| Compound | Space group | Case | Theory | Remark | Result |
|---|---|---|---|---|---|
| LaY7O12 | C2/c | Zr replacing La (Zr_La), in the growth that favours it most | ML-r²SCAN with HSE06 band edges | further charges may be stable | formation energy with Fermi level in mid gap -1.3 eV |
| YBiDy2O6 | P2_1/m | Na in an interstitial position (Na_i) | an ML model of the study of a defect (r²SCAN, against HSE06's band edges) | further charges may be stable | defect's formation energy in mid-gap, under the growth that favours it 2.8 eV |
| Sr2MgBiSb | Cmc2_1 | antisite Sr on the Mg sublattice (Sr_Mg), in the growth that favours it most | ML-r²SCAN+rVV10 with HSE06 band edges | further charges may be stable | formation energy with Fermi level in mid gap 0.8 eV |
| ScInS3 | Cmc21 | Zr on Sc's site, in the growth that favours it most | ML-r²SCAN+rVV10 with HSE06 band edges | further charges may be stable | formation energy with Fermi level in mid gap 0.2 eV |
| Hf3N4 | I-43d | H in an interstitial position (H_i), in the growth that favours it most | ML-r²SCAN with HSE06 band edges | further charges may be stable | formation energy with Fermi level in mid gap 1.9 eV |
| Ba2ZnO3 | C2/c | Cu in an interstitial position (Cu_i) | an ML model of the study of a defect (r²SCAN, against HSE06's band edges) | further charges may be stable | defect's formation energy in mid-gap, under the growth that favours it 2.3 eV |
| Ba3(BO3)P | Pmn2_1 | La replacing Ba (La_Ba), in the growth that favours it most | ML-r²SCAN with HSE06 band edges | further charges may be stable | formation energy with Fermi level in mid gap 0.0 eV |
| BaYCuSe3 | Cmcm | interstitial H | an ML model of the study of a defect (r²SCAN, against HSE06's band edges) | further charges may be stable | defect's formation energy in mid-gap, under the growth that favours it 1.9 eV |
| ordered Sc0.75Ga0.25N | Pmn2_1 | In replacing Sc (In_Sc) | an ML model of the study of a defect (r²SCAN, against HSE06's band edges) | further charges may be stable | defect's formation energy in mid-gap, under the growth that favours it 0.2 eV |
| LuSbO4 | C2/c | Sb self-interstitial (Sb_i), in the growth that favours it most | ML-r²SCAN with HSE06 band edges | further charges may be stable | formation energy with Fermi level in mid gap 3.5 eV |
| RhSnCl5 | P2_12_12_1 | Fe replacing Sn (Fe_Sn) | an ML model of the study of a defect (r²SCAN+rVV10, against HSE06's band edges) | further charges may be stable | defect's formation energy in mid-gap, under the growth that favours it 1.1 eV |
| WBSe2S | R3m | H in an interstitial position (H_i) | an ML model of the study of a defect (r²SCAN+rVV10, against HSE06's band edges) | further charges may be stable | defect's formation energy in mid-gap, under the growth that favours it 2.0 eV |
| Ag2CdSiSe2S2 | C2 | Sr replacing Ag (Sr_Ag), in the growth that favours it most | ML-r²SCAN with HSE06 band edges | further charges may be stable | formation energy with Fermi level in mid gap 1.3 eV |
| KSi3P3 | Pbam | Si on K's site, in the growth that favours it most | ML-r²SCAN+rVV10 with HSE06 band edges | further charges may be stable | formation energy with Fermi level in mid gap 2.0 eV |
| Ge(TeO3)2 | P2_1/c | H in an interstitial position (H_i), in the growth that favours it most | ML-r²SCAN with HSE06 band edges | further charges may be stable | formation energy with Fermi level in mid gap 0.8 eV |
| In2O3 | R-3c | C on O's site, in the growth that favours it most | ML-r²SCAN with HSE06 band edges | further charges may be stable | formation energy with Fermi level in mid gap 2.7 eV |